Fe(110)/GaS monolayer contact by ML-r²SCAN+rVV10 with HSE06 band edges (remark: this method failed a lab check) => Schottky barrier height for electrons 0.74 eV
orthorhombic GdAsPt2(0 1 0) (Cmcm) by ML-DFT-r2SCAN => work function 4.57 eV
monoclinic Zn2Ta2O7(1 1 -1) (C2/m), from the bulk band edges by ML-DFT-r2SCAN => VBM depth below vacuum 7.93 eV
interface of In0.3125Al0.6875As0.3125P0.6875 with Al0.625Ga0.375As0.4375P0.5625 on Si(001) by ML-HSE06 with spin–orbit coupling (remark: this method failed a lab check) => valence band step from the second layer to the first layer 0.02 eV